Learned estimates of DFT results for possibly hypothetical materials (not first-principles results)

| formula | space group | system | functional | remark | result |
|---|---|---|---|---|---|
| Ag1 Y1 | Cmcm | (041) slab | ML-r2SCAN meta-GGA | - | workfunction 3.29 eV |
| defect chalcopyrite ZnAl2Te4 (100) deposited on half-Heusler YNiSb (100) | - | - | ML-r2SCAN+rVV10 | this method failed a lab check | work per unit area to separate the interface into two free surfaces 1.13 J/m^2 |
| Hf1 S3 Zr2 | Immm | neutral S vacancy, S-rich | ML-r2SCAN meta-GGA | - | ΔEf 3.64 eV |
| amorphous B0.39K0.31Si0.19Al0.11Ox | - | - | ML-r2SCAN with HSE06's shift | a learned potential made the glass; this method failed a lab check | estimated Tauc-plot optical bandgap 6.47 eV |
| hexagonal ZnO (10-10)/cubic InP (110) heterojunction | - | - | ML-r2SCAN+rVV10 with HSE06 band edges | - | valence band offset of ZnO with respect to InP -1.51 eV |
| Cu4 Si1 Te4 | P2221 | (110) slab | ML-r2SCAN meta-GGA | - | VBM depth below vacuum 4.79 eV |
| BaZr2O5 | C2/m | - | ML-r2SCAN, quasi-harmonic to first order | - | mean linear thermal expansion coefficient at 300 K from r2SCAN 8.4 ×10⁻⁶ K⁻¹ |
| Cu4 Hf3 Pd14 Te3 | P4/mmm | (101) slab | ML-RPBE | - | RPBE-calculated hydrogen adsorption energy ΔE_H* -0.35 eV |
| LiNi2InS4 | Cmmm | Ni on In's site | an ML model of the study of a defect (r2SCAN+rVV10, against HSE06's band edges) | further charges may be stable | defect formation energy for a midgap Fermi level, minimized over the allowed atomic chemical potentials 0.41 eV |
| 1L GaS in contact with Cu3Au (111) | - | - | ML-r2SCAN+rVV10 with HSE06 band edges | this method failed a lab check | Schottky barrier height for electrons 0.63 eV |
| Ba6 In8 Mg18 Rh6 Si3 | I-4 | - | ML-r2SCAN meta-GGA | - | plasma frequency 2.17 eV |
| Bi2 O4 Sr1 | P21/m | temperature: 300 | ML-r2SCAN meta-GGA | - | isotropic average of the lattice thermal conductivity tensor at 300 K without isotopic disorder (phonon Boltzmann equation, r2SCAN meta-GGA) 2.65 W/mK |
| AlP0.3125As0.6875/AlSb0.125As0.875 heterojunction, strained to GaAs (001) | - | - | ML-HSE06 + SOC | this method failed a lab check | valence band offset of AlAs0.6875P0.3125 with respect to AlAs0.875Sb0.125 -0.42 eV |
| Ba5 Mn1 N13 Ta4 Zn2 | C2/m | - | ML-r2SCAN meta-GGA | - | elastic shear modulus 38.7 GPa |
| Ag2 O39 V18 | C2/m | - | ML-r2SCAN+U | - | estimated VBM–CBM gap 0.00 eV |
| Sr0.5Ba0.5HfO3/BaTi0.75Sn0.25O3 heterojunction, strained to PrInO3 (001) | - | - | an ML model of a dielectric-dependent hybrid + SOC | this method failed a lab check | conduction band offset of BaSn0.25Ti0.75O3 with respect to Ba0.5Sr0.5HfO3 -2.11 eV |